Task: estimate the ML-r2SCAN with HSE06 band edges result for N_O in Li2Pt(IO3)6 (space group P3, no. 143) (remark: further charges may be stable).
Answer: transition level above valence band (0/-1) 2.2 eV

Q: What does ML-HSE06 give for V_Ti in titanium(IV) oxide (space group R-3m, no. 166) (remark: further charges may be stable)?
A: The transition level above valence band (0/-1) is 1.8 eV.

Q: What does ML-DD-RSH-CAM give for Gd_i in rhombohedral gadolinium oxide fluoride (remark: further charges may be stable)?
A: The transition level above valence band (0/-1) is 6.9 eV.

Q: What does ML-HSE06 give for Cr_Mg in MgB2C2 (space group Cmce, no. 64) (remark: further charges may be stable)?
A: The transition level above valence band (0/-1) is 1.7 eV.

Task: estimate the ML-r2SCAN with HSE06 band edges result for O vacancy in BeAlVO4 (space group P4122) (remark: further charges may be stable).
Answer: transition level above valence band (0/-1) 3.1 eV

Q: What does ML-r2SCAN+rVV10 with HSE06 band edges give for N_Se in BiInSe3 (space group R3m, no. 160) (remark: further charges may be stable)?
A: The transition level above valence band (0/-1) is 0.0 eV.

Q: What does ML-r2SCAN with HSE06 band edges give for V_Zn in ZnTaO3 (space group P-1, no. 2) (remark: further charges may be stable)?
A: The transition level above valence band (0/-1) is 1.1 eV.

Task: estimate the ML-HSE06 result for Li_Cd in Suzuki phase Na6CdCl8 (remark: further charges may be stable).
Answer: transition level above valence band (0/-1) 0.8 eV

Task: estimate the ML-r2SCAN with HSE06 band edges result for P_S in BaRh2Ge4S6 (space group Pbca, no. 61) (remark: further charges may be stable).
Answer: transition level above valence band (0/-1) 0.3 eV

Q: What does ML-HSE06 give for V_Al in ZnInAlO4 (space group P2/m, no. 10) (remark: further charges may be stable)?
A: The transition level above valence band (0/-1) is 1.2 eV.

Task: estimate the ML-DD-RSH-CAM result for As_In in Al4In3As7 (space group Cc, no. 9) (remark: further charges may be stable).
Answer: transition level above valence band (0/-1) 1.9 eV

Q: What does ML-HSE06 give for N on Te's site in TiGeTe6 (space group C2/m) (remark: further charges may be stable)?
A: The transition level above valence band (0/-1) is 0.0 eV.

Q: What does ML-r2SCAN with HSE06 band edges give for Li on Ca's site in Ca2AsN3 (space group Cmce) (remark: further charges may be stable)?
A: The transition level above valence band (0/-1) is 0.4 eV.

Task: estimate the ML-DD-RSH-CAM result for C_S in La3CuSiS7 (space group P63, no. 173) (remark: further charges may be stable).
Answer: transition level above valence band (0/-1) 1.7 eV

Q: What does ML-DD-RSH-CAM give for N_O in Al4(P2O6)3 (space group C2, no. 5) (remark: further charges may be stable)?
A: The transition level above valence band (0/-1) is 3.7 eV.

Task: estimate the ML-HSE06 result for W_i in tungsten(IV) selenide (space group P63/mmc, no. 194) (remark: further charges may be stable).
Answer: transition level above valence band (0/-1) 1.4 eV

Q: What does ML-HSE06 give for interstitial O in Al2GeO5 (space group Pnma) (remark: further charges may be stable)?
A: The transition level above valence band (0/-1) is 3.0 eV.

Q: What does ML-HSE06 give for Ni_As in InAl2As3 (space group Cc, no. 9) (remark: further charges may be stable)?
A: The transition level above valence band (0/-1) is 0.6 eV.

Task: estimate the ML-r2SCAN+rVV10 with HSE06 band edges result for Al on Zn's site in Zn2TeSe (space group P-4m2) (remark: further charges may be stable).
Answer: transition level above valence band (0/-1) 2.1 eV

Q: What does ML-DD-RSH-CAM give for C on P's site in AgIn3P2Se2 (space group P-4m2) (remark: further charges may be stable)?
A: The transition level above valence band (0/-1) is 0.1 eV.

Q: What does ML-r2SCAN with HSE06 band edges give for V_Li in LiTl3O2 (space group C2/m, no. 12) (remark: further charges may be stable)?
A: The transition level above valence band (0/-1) is 0.2 eV.

Q: What does ML-r2SCAN with HSE06 band edges give for Li_Sr in SrCuSbOSe2 (space group P21/m, no. 11) (remark: further charges may be stable)?
A: The transition level above valence band (0/-1) is 0.0 eV.

Task: estimate the ML-r2SCAN with HSE06 band edges result for O on S's site in RbCu2VS4 (space group Ama2) (remark: further charges may be stable).
Answer: transition level above valence band (0/-1) 2.2 eV

Q: What does ML-HSE06 give for Mg_Ga in gallium mononitride (space group P63mc, no. 186) (remark: further charges may be stable)?
A: The transition level above valence band (0/-1) is 0.2 eV.